1. SrHfO3/BaZr0.25Ti0.75O3 on GdScO3(001): an ML model of a dielectric-dependent hybrid with spin–orbit coupling (remark: this method failed a lab check) electron barrier from the first layer into the second -2.42 eV
2. crystalline Hf3TiN4–a-ZrO2 interface, with 2 interfacial O atoms per nm²: ML-r²SCAN (remark: a learned potential made the glass) unrelaxed work of separation 4.59 J/m²